crystal, symmetry, theory, hole mass [m_e]
trigonal Co₁₇O₄(PO₆)₂(PO₄)₄, P3̄1m, ML-r²SCAN+U, 11